At the ML-r2SCAN level, melt-quenched amorphous aluminum silicon tungsten magnesium oxide (Al0.46Si0.21W0.2Mg0.13O1.84) (remark: a learned potential made the glass) shows a static dielectric constant ε_0 of 7.50. According to ML-r2SCAN, melt-quenched amorphous hafnium titanium yttrium oxide (Hf0.55Ti0.24Y0.21O1.895) (remark: a learned potential made the glass) has a static dielectric constant ε_0 of 21.2. According to ML-r2SCAN, amorphous Fe62Al21Zr17 oxide (remark: a learned potential made the glass) has a static dielectric constant ε_0 of 15.3. According to ML-r2SCAN, amorphous Zr82Ba18 oxide (remark: a learned potential made the glass) has a static dielectric constant ε_0 of 21.0. According to ML-r2SCAN, melt-quenched amorphous silicon titanium aluminum oxide (Si0.54Ti0.33Al0.13O1.935) (remark: a learned potential made the glass) has a static dielectric constant ε_0 of 7.31. According to ML-r2SCAN, melt-quenched amorphous Ge-Ti-Si-Sb (31 at.% Ti, 9 at.% Si and 9 at.% Sb, balance Ge) (remark: a learned potential made the glass) has a static dielectric constant ε_0 of 21.6. At the ML-r2SCAN level, amorphous In67Ni17Ge16 oxide (remark: a learned potential made the glass) shows a static dielectric constant ε_0 of 14.7. According to ML-r2SCAN, amorphous S85Ge8B7 oxide (remark: a learned potential made the glass) has a static dielectric constant ε_0 of 5.95. At the ML-r2SCAN level, amorphous Sn63Zn21Hf10In6 oxide (remark: a learned potential made the glass) shows a static dielectric constant ε_0 of 15.3. According to ML-r2SCAN, amorphous Zr44Fe36Zn20 oxide (remark: a learned potential made the glass) has a static dielectric constant ε_0 of 19.6. At the ML-r2SCAN level, melt-quenched amorphous S-Sb-Ge (24 at.% Sb and 7 at.% Ge, balance S) (remark: a learned potential made the glass) shows a static dielectric constant ε_0 of 13.2. According to ML-r2SCAN, amorphous Sn73Ga20Si7 oxide (remark: a learned potential made the glass) has a static dielectric constant ε_0 of 13.5. According to ML-r2SCAN, melt-quenched amorphous Si-C-Ni (44 at.% C and 11 at.% Ni, balance Si, 2.428 g/cm3) (remark: a learned potential made the glass) has a static dielectric constant ε_0 of 13.1. At the ML-r2SCAN level, melt-quenched amorphous Te-Ga-Sb (35 at.% Ga and 7 at.% Sb, balance Te) (remark: a learned potential made the glass) shows a static dielectric constant ε_0 of 18.6. At the ML-r2SCAN level, amorphous Al51Ti26La23 oxide (remark: a learned potential made the glass) shows a static dielectric constant ε_0 of 16.3. According to ML-r2SCAN, melt-quenched amorphous tin gallium silicon oxide (Sn0.65Ga0.29Si0.06O1.855) (remark: a learned potential made the glass) has a static dielectric constant ε_0 of 13.3. At the ML-r2SCAN level, amorphous Se49Sn37Ge14 oxide (remark: a learned potential made the glass) shows a static dielectric constant ε_0 of 9.9. At the ML-r2SCAN level, melt-quenched amorphous SiMgZrON (23.9 at.% Si, 8.4 at.% Mg, 5.7 at.% Zr, 50.9 at.% O and 11.2 at.% N) (remark: a learned potential made the glass) shows a static dielectric constant ε_0 of 8.3. At the ML-r2SCAN level, amorphous Nb50Y36Al14 oxynitride with 50% N (remark: a learned potential made the glass) shows a static dielectric constant ε_0 of 24.3. According to ML-r2SCAN, amorphous Si56N32P6Al6 oxide (remark: a learned potential made the glass) has a static dielectric constant ε_0 of 4.83. According to ML-r2SCAN, melt-quenched amorphous Ta-Zr-O (cation ratio Ta:Zr = 83:17) (remark: a learned potential made the glass) has a static dielectric constant ε_0 of 19.7. At the ML-r2SCAN level, amorphous Al46Y24Nb21Ta9 oxide (remark: a learned potential made the glass) shows a static dielectric constant ε_0 of 15.4. At the ML-r2SCAN level, melt-quenched amorphous BC (2.778 g/cm3) (remark: a learned potential made the glass) shows a static dielectric constant ε_0 of 14.8. At the ML-r2SCAN level, amorphous Al77Ba15B8 oxynitride with 15% N (remark: a learned potential made the glass) shows a static dielectric constant ε_0 of 9.3.